Machine-learning estimates, not calculations

{"compound": "wurtzite-type BeO(10−10) with a Ti(0001) overlayer", "method": "surrogate r2SCAN+rVV10", "remark": "this method failed a lab check: a work of adhesion's change between two substrates", "work of separation [J/m²]": 1.3}
{"compound": "P6/mmm TaB2(10-11) on P-4m2 InGaSb2(001) [zincblende (100)]", "method": "surrogate r2SCAN+rVV10", "remark": "this method failed a lab check: work of separation", "work of separation [J/m²]": 1.7}
{"compound": "Ir2Si(001) [Pnma]/PtSe2(0001) [P-3m1] interface", "method": "surrogate r2SCAN+rVV10", "work of separation [J/m²]": 1.2}
{"compound": "Pm-3m YAg(110) on P2/c Lu2WO6(101)", "method": "surrogate r2SCAN+rVV10", "remark": "this method failed a lab check: work of separation", "work of separation [J/m²]": 2}
{"compound": "Fm-3m NiSi2(110) on P213 PtAl(110)", "method": "surrogate r2SCAN+rVV10", "work of separation [J/m²]": 3.1}
{"compound": "Re(0001) [P63/mmc]/Zr(10-11) [P63/mmc] interface", "method": "surrogate r2SCAN+rVV10", "work of separation [J/m²]": 4.6}
{"compound": "Ti5Si3(10-10) [P63/mcm]/TaN(10-10) [P-6m2] interface", "method": "surrogate r2SCAN+rVV10", "work of separation [J/m²]": 3.9}
{"compound": "Im-3m Ta(100) on P4/mmm NbRu(101)", "method": "surrogate r2SCAN+rVV10", "work of separation [J/m²]": 4.6}
{"compound": "PtSe2(0001) [P-3m1]/CaWO4(101) [I41/a] interface", "method": "surrogate r2SCAN+rVV10", "remark": "this method failed a lab check: work of separation", "work of separation [J/m²]": 0.4}
{"compound": "W5Si3(100) [I4/mcm]/Ta2C(10-10) [P-3m1] interface", "method": "surrogate r2SCAN+rVV10", "work of separation [J/m²]": 4}
{"compound": "Pm-3m FeRh(100) on P213 OsSi(100)", "method": "surrogate r2SCAN+rVV10", "remark": "this method failed a lab check: work of separation", "work of separation [J/m²]": 4.5}
{"compound": "P4/mbm Nb3B2(110) on P6/mmm ScB2(11-20)", "method": "surrogate r2SCAN+rVV10", "work of separation [J/m²]": 4.4}
{"compound": "YbHg(110) [Pm-3m]/Cs2TeCl6(110) [Fm-3m] interface", "method": "surrogate r2SCAN+rVV10", "remark": "this method failed a lab check: work of separation", "work of separation [J/m²]": 1.4}
{"compound": "Ti2N(110) [P42/mnm]/NiS(10-11) [R3m] interface", "method": "surrogate r2SCAN+rVV10", "work of separation [J/m²]": 4.6}